Properties predicted by machine learning for real and hypothetical materials:

C28H24Hf2O4Se2 (P-1) | ML-r²SCAN+rVV10 shifted to the HSE06 gap | estimated optical absorption onset relative to Eg 0.059 eV
LiTlUTe3 (Cmcm) | ML-r²SCAN shifted to the HSE06 gap | estimated optical absorption onset relative to Eg 0.251 eV
Li2TlBiBr6 (R-3) | ML-r²SCAN+rVV10 shifted to the HSE06 gap | estimated optical absorption onset relative to Eg 0.105 eV
ZrTa3O6 (R-3) | ML-r²SCAN+U shifted to the HSE06 gap | estimated optical absorption onset relative to Eg 0.195 eV
AsSeBr (P21/c) | ML-r²SCAN+rVV10 shifted to the HSE06 gap | estimated optical absorption onset relative to Eg 0.216 eV
Ba3InAs3 (Pnma) | ML-r²SCAN+rVV10 shifted to the HSE06 gap | estimated optical absorption onset relative to Eg 0.181 eV
CuAlF6 (R-3) | ML-r²SCAN shifted to the HSE06 gap | estimated optical absorption onset relative to Eg 0.046 eV
Sn8H12S2NO3 (Fdd2) | ML-r²SCAN+rVV10 shifted to the HSE06 gap | estimated optical absorption onset relative to Eg 0.195 eV
Ca2V2O7 (P-1) | ML-r²SCAN shifted to the HSE06 gap | estimated optical absorption onset relative to Eg 0.055 eV
KNpVO6 (P1) | ML-r²SCAN shifted to the HSE06 gap | estimated optical absorption onset relative to Eg 0.591 eV
SrCa3Mn8O16 (P1) | ML-r²SCAN+U shifted to the HSE06 gap | estimated optical absorption onset relative to Eg 0.147 eV
LaCoN3 (C2/m) | ML-r²SCAN shifted to the HSE06 gap | estimated optical absorption onset relative to Eg 0.195 eV
Ca4Ta2O9 (P212121) | ML-r²SCAN+U shifted to the HSE06 gap | estimated optical absorption onset relative to Eg 0.141 eV
C10H24BeN2O16S2 (P-1) | ML-r²SCAN+U+rVV10 shifted to the HSE06 gap | estimated optical absorption onset relative to Eg 0.053 eV
Al7B5H10SN11 (Cc) | ML-r²SCAN+rVV10 shifted to the HSE06 gap | estimated optical absorption onset relative to Eg 0.216 eV
BaTm2S4 (P63mc) | ML-r²SCAN+rVV10 shifted to the HSE06 gap (remark: 4f levels left out) | estimated optical absorption onset relative to Eg 0.768 eV
BaCaHfTa2O10 (I-4m2) | ML-r²SCAN shifted to the HSE06 gap | estimated optical absorption onset relative to Eg 0.323 eV
Sr2MgSe3 (Pnma) | ML-r²SCAN+rVV10 shifted to the HSE06 gap | estimated optical absorption onset relative to Eg 0.371 eV
In2CaCl6 (Immm) | ML-r²SCAN+U+rVV10 shifted to the HSE06 gap | estimated optical absorption onset relative to Eg 0.293 eV
Li7PuO6 (R3) | ML-r²SCAN shifted to the HSE06 gap | estimated optical absorption onset relative to Eg 0.156 eV
K4CaCl6 (R-3c) | ML-r²SCAN+rVV10 shifted to the HSE06 gap | estimated optical absorption onset relative to Eg 0.058 eV
Cs2LuIO6 (Fm-3m) | ML-r²SCAN shifted to the HSE06 gap | estimated optical absorption onset relative to Eg 0.790 eV
Ba2SmPO6 (C2/m) | ML-r²SCAN shifted to the HSE06 gap (remark: 4f levels left out) | estimated optical absorption onset relative to Eg 0.410 eV
BaAc2Se4 (Pnma) | ML-r²SCAN+rVV10 shifted to the HSE06 gap | estimated optical absorption onset relative to Eg 0.586 eV
BaCu2O4 (I41/a) | ML-r²SCAN shifted to the HSE06 gap | estimated optical absorption onset relative to Eg 0.055 eV
BiBr4PbCl3 (R3) | ML-r²SCAN shifted to the HSE06 gap + SOC | estimated optical absorption onset relative to Eg 0.090 eV
CdNiAsCl (R-3m) | ML-r²SCAN+rVV10 shifted to the HSE06 gap | estimated optical absorption onset relative to Eg 0.518 eV
C6H5Br3Se (C2/c) | ML-r²SCAN+rVV10 shifted to the HSE06 gap | estimated optical absorption onset relative to Eg 0.087 eV
Y4Se7Te (P1) | ML-r²SCAN shifted to the HSE06 gap | estimated optical absorption onset relative to Eg 0.821 eV
Sr3Ga5Si2As3O9 (P63mc) | ML-r²SCAN shifted to the HSE06 gap | estimated optical absorption onset relative to Eg 0.257 eV
Cs2K2CdAs2 (R-3m) | ML-r²SCAN+rVV10 shifted to the HSE06 gap | estimated optical absorption onset relative to Eg 0.759 eV
Rb2BeF8 (C2/m) | ML-r²SCAN shifted to the HSE06 gap | estimated optical absorption onset relative to Eg 0.037 eV